Machine-learning estimates, not calculations

compound  case  functional  binding energy (Fermi level at mid-gap) [eV]
α-Al2O3  Ga on the O site next to P on the O site  estimated HSE06  2.38